Machine-learning estimates, not calculations

| crystal | space group | system | method | remark | result |
|---|---|---|---|---|---|
| o-HfO2 | Pca21 | strontium substituting for hafnium beside lithium substituting for hafnium | surrogate HSE06 | shallow levels aren't counted | E(-2/-3) − E_VBM 1.69 eV |
| β-Ga2O3 | - | As on O's site next to interstitial Na | ML-HSE06 | - | pair binding energy at total charge +6 -1.38 eV |
| α-Al2O3 | R-3c | C_O-Fe_Al pair | ML-predicted HSE06 | shallow levels aren't counted | (-2/-3) level measured from the valence band maximum 5.89 eV |
| 4H-SiC | - | single Cd atom replacing Si immediately neighbouring one C atom in an interstitial position | surrogate HSE06 | - | charge-conserving binding energy for Cd_Si(-2) + C_i(0) → Cd_Si–C_i(-2) 0.77 eV |
| wurtzite AlN | - | Si on N's site next to interstitial Ni | estimated HSE06 | shallow levels aren't counted | transition level above valence band (+2/+1) 1.48 eV |
| silicon | - | N_Si-Pd_Si pair | surrogate HSE06 | - | binding energy (positive if they attract) (N_Si(0) + Pd_Si(-1) → N_Si–Pd_Si(-1)) 1.78 eV |
| anatase TiO2 | - | Al_i carrying total charge +1 | ML-estimated r2SCAN | - | hopping barrier for long-range diffusion 1.26 eV |
| wurtzite GaN | - | I substituting for N paired with substitutional O on the N sublattice | ML-HSE06 | shallow levels aren't counted | transition level for +3/+1 relative to the VBM 2.44 eV |
| alpha-quartz SiO2 | P3221 | complex of F in place of one O atom and S on the O site | ML-predicted HSE06 | shallow levels aren't counted | (+1/-1) level measured from the valence band maximum 5.11 eV |
| cubic BN | - | vacancy-assisted Na on B sites (with V_B) [-5] | ML-r2SCAN | - | migration barrier 3.28 eV |
| HfZrO4 | Pc | Na at an interstitial site directly beside W on the Zr sublattice, an ordered alloy | ML-estimated HSE06 | shallow levels aren't counted | position of the +1/0 level above the VBM 4.57 eV |